LiMgNbO4(110) slab in P4322 by ML-DFT (r2SCAN) -> estimated forbidden gap width at the crystal surface 4.10 eV
Ca2TiSe4 in Immm by ML-DFT (r2SCAN) -> DOS at the Fermi level 0.0599 per eV per atom
Y2CuPt3Ga4 in Amm2 by ML-DFT (r2SCAN) -> volume scaling exponent of the magnetic moment 0.96
C18H32P4O4 in P-1 by ML-r2SCAN+rVV10 shifted to the HSE06 gap -> α_dir(589 nm) 0.0 per μm
TbTlO3 in Pccm, at 300 K by ML-DFT (r2SCAN) -> median MFP of heat-carrying phonons 23.3 nm
I-42d SiO2(101) on P21/c CaTiSiO5(100) by ML-r2SCAN+rVV10 -> shortest interatomic distance across the interface 1.61 angstrom
Ga5Cu3Te2As2Se6 in I-4 by ML-DFT (r2SCAN) -> K/μ 2.06
Mg4Cu2Al3 in P-3m1 by ML-DFT (r2SCAN) -> Q_LSP (−ε′/ε″) at 633 nm 0.61
TlPb2LaSnSe5 in P-1 by ML-DFT (r2SCAN) -> electronic part of the polarisability (α_el) 54.3 Å³ per formula unit
MgNi5Al4 in P4/mmm by ML-DFT (r2SCAN) -> smallest principal plasma frequency 5.67 eV
La4Y2Sc6Si6C3 in R3m by ML-DFT (r2SCAN) -> interband contribution to ε_2 at 0.5 eV 19.4
Na2MnRh2O5 in P3m1 by ML-r2SCAN+U -> saturation magnetisation μ_0M_s 0.002 T